ML-DFT-r2SCAN gives the (11-20) rhombohedral Ti6Ga6NiRh3Se8 surface in #160 a work function Φ of 4.3 eV.
an ML model of a learned potential predicts that melt-quenched amorphous Si–La–Ta–O (26 at.% Si, 6.8 at.% La, 1.4 at.% Ta and 65.8 at.% O) has a mass density of 3.2 g cm⁻³.